Note: every value here is a machine-learned estimate of the named method's result; none was calculated or measured. Some random noise has been added.

Density functional theory with ML-estimated HSE06 puts the pairing energy (neutral defects, energy released on pairing) for a substitutional Re impurity complexed with a substitutional Bi impurity in Si at 1.5 eV.
Estimated solute segregation energy (energy with the dopant at its preferred interface site less that with it in the semiconductor) for interstitial Ti at the Si (110) face beneath a layer of PdSi (MnP type) (remark: an idealized interface) (ML-estimated r2SCAN): about -1.8 eV.
What does ML-estimated HSE06 give for the pairing energy (positive = bound) for neutral pair from neutral constituents of Hf on the Al site complexed with S on the O site in theta-aluminium oxide? about -1.1 eV.
According to ML-estimated HSE06, the binding energy (energy cost of separating the pair) for neutral pair from neutral constituents for the Al_Si-Zr_Si associate in diamond cubic Si equals 0.7 eV.
ML-estimated r2SCAN predicts the relaxed separation energy per unit area for an interface holding O at 1 monolayer coverage between Mg (0001) and rock salt-structured MgO (001) (remark: not checked against measurements) to be about 1.6 J m⁻².
In ML-estimated r2SCAN+rVV10, the work of adhesion (energy per area to part the interface into relaxed surfaces, leaving the impurity where the energy is lower) associated with Ga (010)/molybdenum disilicide-structured WSi2 (001) with 1.2e15 atoms/cm² of C between film and substrate (remark: this method has passed no lab check, and failed one on pairs that react) is about 1.14 J m⁻².
Within the ML-estimated HSE06 approximation, the E_bind (positive means attraction) for neutral pair from neutral constituents for a pair made of an Au interstitial defect and a W interstitial defect in zircon-type ZrSiO4 takes the value 3.34 eV.
The binding energy of the complex (positive = bound) for neutral pair from neutral constituents that ML-estimated HSE06 assigns to the bismuth–tellurium complex (Bi(O)–Te(O)) in ferroelectric orthorhombic HfO2 is about 1.9 eV.
For Sb on the Si sublattice at the V5Si3 (relaxed from COD 1539602)/SiGe (110) interface (remark: an idealized interface), the dopant segregation energy (positive if the dopant prefers the semiconductor interior to every interface site) at the ML-estimated r2SCAN level of theory is about -0.9 eV.
For the TiAl (101)/rutile-structured IrO2 (100) stack with Mg at an areal density of 12.7 nm^-2 between the layers (remark: not checked against measurements), the ML-estimated r2SCAN impurity-modified work of separation is 2.62 J m⁻².
If you need the work of adhesion (energy per area to part the interface into relaxed surfaces, leaving the impurity where the energy is lower) for the Ir (111)/wolframite-structured MgWO4 (010) boundary decorated with O at a dose of 1.2e15 cm^-2 (remark: not checked against measurements), ML-estimated r2SCAN gives about 0.0 J m⁻².
Evaluating the segregation energy per dopant atom for Zn occupying one Ge site at an interface site in the Ti2Pd/Ge (111) stack (remark: an idealized interface) with ML-estimated r2SCAN gives -0.9 eV.
Entry for the Ti interstitial placed at the NbB (relaxed from COD 1511254)-on-Si (100) interface (remark: an idealized interface): ML-estimated r2SCAN best-site segregation energy = -2.7 eV.
For the binding energy E_b for neutral defects (positive if bound) of C on Ge's site next to interstitial Pt in diamond-cubic Ge (Fd-3m), ML-estimated HSE06 yields about 0.18 eV.
System: a film of Ir (001) on rutile-structured IrO2 (101) with 12.9 atoms/nm² of S at the interface (remark: not checked against measurements); functional: ML-estimated r2SCAN; interfacial work of separation: 0.58 J m⁻².
With exchange and correlation described by ML-estimated r2SCAN, the relaxed interfacial work of separation for an overlayer of Tl (0001) on rock salt-structured ZrC (001) with B at 1.42 monolayer coverage at the buried interface (remark: not checked against measurements) is 0.75 J m⁻².
